the FeCo(110) (Pm-3m)/BaTiO3(11-20) (R3m) contact was studied in ML-r2SCAN+rVV10 with HSE06 band edges (remark: this method failed a lab check), where its electron barrier equals 0.2 eV.

the ScAl3(100) (Pm-3m)/CaGeN2(001) (I-42d) contact was studied in ML-r2SCAN+rVV10 with HSE06 band edges (remark: this method failed a lab check), where its electron barrier equals 1.8 eV.

Within ML-r2SCAN+rVV10 with HSE06 band edges, P63/mmc Ru(0001) on Fddd Ag2SO4(111) (remark: this method failed a lab check) is found to have an electron barrier of 1.0 eV.

P-6m2 MoC(10-10) on P-3m1 Ge2Sb2Te5(0001) was studied in ML-r2SCAN+rVV10 with HSE06 band edges (remark: this method failed a lab check), where its electron barrier equals 0.2 eV.

Within ML-r2SCAN+rVV10 with HSE06 band edges, the WC(11-20) (P-6m2)/SnF4(001) (I4/mmm) contact (remark: this method failed a lab check) is found to have an electron barrier of 0.1 eV.

the Y5Si3(0001) (P6_3/mcm)/Ga7Te10(01-12) (R32) contact was studied in ML-r2SCAN+rVV10 with HSE06 band edges (remark: this method failed a lab check), where its electron barrier equals 0.7 eV.

Within ML-r2SCAN+rVV10 with HSE06 band edges, Pmmn Ag3Sn(100) on P-6c2 BaTiSi3O9(0001) (remark: this method failed a lab check) is found to have an electron barrier of 1.8 eV.

Within ML-r2SCAN+rVV10 with HSE06 band edges, Fm-3m Al(100) on Pbca ZnAs(001), fit 3 (remark: this method failed a lab check) is found to have an electron barrier of 0.7 eV.

the CrB(111) (Cmcm)/Li3Sb(111) (Fm-3m) contact was studied in ML-r2SCAN+rVV10 with HSE06 band edges (remark: this method failed a lab check), where its electron barrier equals 0.7 eV.

the W2C(010) (Pbcn)/NbO2(101) (I4_1/a) contact was studied in ML-r2SCAN+rVV10 with HSE06 band edges (remark: this method failed a lab check), where its electron barrier equals 0.4 eV.

Within ML-r2SCAN+rVV10 with HSE06 band edges, the TmAu(110) (Pm-3m)/YF3(010) (Pnma) contact (remark: this method failed a lab check; 4f levels left out) is found to have an electron barrier of 2.6 eV.

Within ML-r2SCAN+rVV10 with HSE06 band edges, the YRh2(110) (Fd-3m)/GaN(10-10) (P6_3mc) contact (remark: this method failed a lab check) is found to have an electron barrier of 1.3 eV.